Surrogate-model predictions (not calculations).

Formula & Space group & Theory & Poisson ratio (ν) \\
\hline
Ge$_2$Al & Pnma & ML-r²SCAN & 0.259 \\
ScGaTeO6 & P-31c & ML-r²SCAN & 0.279 \\
ZnH$_7$N$_3$F$_8$ & Pnma & ML-r2SCAN+rVV10 & 0.321 \\
Au$_4$Mg$_2$AlSb & I222 & ML-r²SCAN & 0.396 \\
Y6In5Ga & Cmmm & ML-r²SCAN & 0.335 \\
Au$_5$Mg$_3$Ga$_2$Sn & P$\bar{6}$m2 & ML-r²SCAN & 0.381 \\
La$_3$AlSe$_6$ & Cmc2$_1$ & ML-r2SCAN+rVV10 & 0.321 \\
Ni$_2$Pd$_3$Cu & P4/mmm & ML-r²SCAN & 0.344 \\
Zr$_8$Rh$_3$Ru & P4/mmm & ML-r²SCAN & 0.319 \\
ZrSiPoSeS$_2$ & P1 & ML-r2SCAN+rVV10 & 0.233 \\
LiMgSn$_2$Bi$_2$ & Cmcm & ML-r2SCAN+rVV10 & 0.364 \\
Ca$_2$LaAg$_2$Mg$_7$ & R$\bar{3}$m & ML-r²SCAN & 0.276 \\
Sr$_5$Mn$_2$InPt$_2$ & P$\bar{6}$2m & ML-r²SCAN & 0.306 \\
C4H9Cl2NO2Be2 & P-1 & ML-r2SCAN+rVV10 & 0.292 \\
YMg$_2$Au & Cmcm & ML-r²SCAN & 0.325 \\
Ba$_3$Sb$_2$O$_9$ & R$\bar{3}$m & ML-r²SCAN & 0.317 \\